Within ML-HSE06+SOC, Si1−xGex (x = 0.0625)/Si1−xGex (x = 0.21875), strained to Si (110) (remark: this method failed a lab check) is found to have a ΔE_v (Si0.9375Ge0.0625 relative to Si0.78125Ge0.21875) of -0.17 eV.

I2SeSn2 (R-3m, no. 166) was studied in ML-HSE06, on the structure from r²SCAN+rVV10, where its ε_∞ (HSE06) equals 10.8.

the sodium cobalt chloride Na14Co3Cl20 (R-3m, no. 166) was studied in ML-HSE06, where its estimated band-gap energy equals 4.40 eV.

NiGeS (Pca21) was studied in ML-PBEsol, where its modulus of rigidity equals 85 GPa.

Nitrogen incorporated on the oxygen sublattice in calcium zinc oxide Ca3ZnO4 (Pm-3m, no. 221) was studied in ML-r²SCAN with HSE06 band edges (remark: further charges may be stable), where its (0/-1) thermodynamic transition level above the valence band edge equals 1.66 eV.

Within ML-r²SCAN, the gallium tungsten nitride GaW3N5 (Pmn21, no. 31) is found to have a modulus of rigidity of 123 GPa.

amorphous tungsten tellurium tantalum titanium oxide (W0.34Te0.26Ta0.25Ti0.15O2.465) was studied in ML-r²SCAN (remark: a learned potential made the glass), where its zero-frequency dielectric constant equals 18.5.

Within ML-r²SCAN, Nd3NO3 (C2) (remark: without LO-TO splitting) is found to have a highest optical phonon frequency at Γ of 569 cm^-1.

Ag2GaBO4 (P42/mcm) was studied in ML-HSE06, where its static dielectric constant κ equals 9.8.

Within ML-r²SCAN+U, the interchange of one Cr atom and one Sb atom in double perovskite Ca2CrO6Sb (charge: 0) is found to have a swap energy ΔE_swap for two nearby atoms of 1.03 eV.

a La(0001) [P63/mmc] contact on Ga4GeO8(20-1) [C2/m] was studied in ML-r²SCAN+rVV10 with HSE06 band edges (remark: this method failed a lab check), where its barrier height Φ_Bn equals 0.24 eV.

Within ML-r²SCAN, the sodium hafnium nitride NaHf4N5 (I4/m, no. 87) is found to have an E_f of -1.75 eV atom⁻¹.

Within ML-r²SCAN, AuBBeGeN4 (P-1, no. 2) is found to have an isotope-pure κ_ph at T = 300 K, averaged over directions (BTE, r2SCAN) of 27.9 W m-1 K-1.

Within ML-r²SCAN+U, TbMg3Mn3O9 (R32) is found to have a hole effective mass m_h* of 4.3 mₑ.

Within ML-r²SCAN with HSE06 band edges, La2Ni3 on β-Ga2O3(010) (remark: this method failed a lab check) is found to have a barrier height Φ_Bn of 0.13 eV.

Within ML-r²SCAN+rVV10 with HSE06 band edges, an AlTi4N3(0001) [P63/mmc] contact on NiPS3(001) [C2/m] (remark: this method failed a lab check) is found to have a barrier height Φ_Bn of 1.34 eV.